Surrogate-model predictions

surrogate r2SCAN+rVV10 predicts that trigonal CaIr2P2(10-10) covered by monoclinic HgCdO2(100) has a separation work of 1.45 J/m2.
surrogate r2SCAN+rVV10 gives β-KBiS2(11-20) covered by cubic Rb2TeCl6(100) a separation work of 0.35 J/m2.
surrogate r2SCAN+rVV10 gives P63/mmc Ru(0001) on Pm-3m VRh3(111) a separation work of 5.84 J/m2.
surrogate r2SCAN+rVV10 predicts that orthorhombic BaNb2O6(021) covered by hexagonal YB2(11-20) (remark: this method failed a lab check: work of separation) has a separation work of 1.72 J/m2.